# A fitted model's guesses for materials that may not exist (not calculations)

Mg$_2$Cr$_3$VO$_8$ [R$\bar{3}$m] was studied in ML-r2SCAN+U, where its shear modulus equals 73 GPa.

Pm-3m SrTl(100) on C2/c VS4(010) was studied in ML-r2SCAN+rVV10 (remark: this method failed a lab check), where its work of separation equals 1.86 J/m².

Within ML-r2SCAN, the Zr$_6$FeAl$_2$/Ge(001) metal-semiconductor junction is found to have an interface energy of -0.45 J/m².

Within ML-r2SCAN+rVV10, the (130) surface of Zr3Ge [P42/n] is found to have a work function of 3.65 eV.

Within ML-r2SCAN, Rb$_2$VO$_3$F [I4mm] is found to have a hole mass of 2.58 m_e.

Within ML-r2SCAN+rVV10, Rb$_6$MoAs$_3$Se$_4$Cl$_{16}$ [Pca2$_1$] is found to have a mean electron effective mass of 3.1 electron masses.

Within ML-r2SCAN, LaYCo2C2 [P42/mcm] is found to have a formation energy of -0.25 eV per atom.

Within ML-r2SCAN+rVV10, a-Ga$_{0.49}$In$_{0.23}$Mg$_{0.18}$W$_{0.1}$O$_x$ (remark: a learned potential made the glass) is found to have a density of 5.64 g/cm³.

Within an ML model of a learned potential, amorphous Si56Y32Al12 oxynitride with 24% N is found to have a density of 3.56 g/cm³.

Within ML-r2SCAN+rVV10, a-LaSiO$_x$ (La:Si = 94:6) (remark: a learned potential made the glass) is found to have a density of 6.09 g/cm³.

Within ML-HSE06 + SOC, the AlSb–AlAs$_{0.5625}$Sb$_{0.4375}$ heterointerface, strained to InP (001) (remark: this method failed a lab check) is found to have an electron barrier from the first layer into the second of -0.03 eV.

a film of trigonal Nd$_2$O$_2$S(0001) on cubic Li$_2$S(110) was studied in ML-r2SCAN+rVV10 (remark: this method failed a lab check), where its work of separation equals 0.84 J/m².

Within ML-r2SCAN with HSE06 band edges, the H$_\text{i}$ defect in TiSi2-type RuAl$_2$ (remark: further charges may be stable) is found to have a transition level above valence band (+1/0) of 0.55 eV.

Ru$_2$SbAl$_3$ [Pm] was studied in ML-r2SCAN, where its estimated band gap equals 0.00 eV.

Within ML-HSE06, the Cr$_\text{V}$ defect in monoclinic lanthanum vanadate (remark: further charges may be stable) is found to have a transition level above valence band (+1/0) of 2.47 eV.

the BiInO$_3$–La$_{0.5}$Bi$_{0.5}$ScO$_3$ heterointerface, strained to GdScO$_3$ (001) was studied in an ML model of a dielectric-dependent hybrid + SOC (remark: this method failed a lab check), where its hole barrier from the first layer into the second equals 0.06 eV.

Within ML-BEEF-vdW, on RPBE's structures, a (010)-oriented surface of YTa$_2$B$_3$ [Immm] is found to have an adsorption energy of CO by BEEF-vdW of -2.79 eV.

VSCl$_3$ [P2$_1$/c] was studied in ML-HSE06, where its electronic permittivity equals 3.60.

Within ML-r2SCAN+rVV10 with HSE06 band edges, CuAu-type NbIr(101) on tetragonal InGaSb$_2$(100) [zincblende (110)] (remark: this method failed a lab check) is found to have an electron barrier of -0.11 eV.

Within ML-r2SCAN, AlPtBiGe$_2$ [P2/m] is found to have an estimated band gap of 0.00 eV.

a film of rhombohedral PdCoO$_2$(0001) on monoclinic CuNbO$_3$(110), fit 2 was studied in ML-r2SCAN+rVV10 (remark: this method failed a lab check), where its work of separation equals 2.52 J/m².

amorphous Fe–Si–B alloy (69 at.% Fe, 21 at.% Si and 10 at.% B) was studied in ML-r2SCAN (remark: a learned potential made the glass), where its density equals 6.78 g/cm³.

Within ML-r2SCAN+rVV10, a-AlTiBO$_x$ (Al:Ti:B = 80:15:5) (remark: a learned potential made the glass) is found to have a density of 3.26 g/cm³.

Within ML-r2SCAN+rVV10, a (2$\bar{1}$$\bar{1}$2)-oriented surface of KNaCeCl$_6$ [P$\bar{3}$1c] is found to have a surface energy of 0.22 J/m².

Within ML-r2SCAN, the (121) surface of Ca3Y3Ga12Pd2 [Pmm2] is found to have a surface energy of 1.08 J/m².

the a-Al$_{0.9}$Zr$_{0.1}$O$_{1.55}$/InP heterojunction was studied in ML-r2SCAN with hybrid band edges (remark: a learned potential made the glass; this method failed a lab check), where its electron barrier equals 2.99 eV.

Within ML-HSE06, the S$_\text{Se}$ defect in gallium(III) selenide [Cc] (remark: further charges may be stable) is found to have a transition level above valence band (0/-1) of 2.22 eV.

Within ML-r2SCAN, RaBi2PtO6 [R3] is found to have a hole mass of 2.55 m_e.

Within an ML model of a dielectric-dependent hybrid + SOC, Ba0.5Pb0.5Ti0.5Ge0.5O3/LaGa0.75Sc0.25O3 on LaScO3(001) (remark: this method failed a lab check) is found to have an electron barrier from the first layer into the second of 2.10 eV.

Within ML-r2SCAN, Sr2Hf3O8 [C2/m] is found to have a hole mass of 3.3 m_e.

the β-AlIn$_{0.5}$Ga$_{0.5}$O$_3$–β-Al$_{1.5}$In$_{0.25}$Ga$_{0.25}$O$_3$ heterointerface, strained to β-Al$_{0.5}$Ga$_{1.5}$O$_3$ (001) was studied in an ML model of a dielectric-dependent hybrid + SOC (remark: this method failed a lab check), where its hole barrier from the first layer into the second equals 0.38 eV.

Within ML-r2SCAN+rVV10, Pt(001)/Ta$_2$C(01$\bar{1}$2) (anti-CdI2 type) (remark: this method failed a lab check) is found to have a work of separation of 5.14 J/m².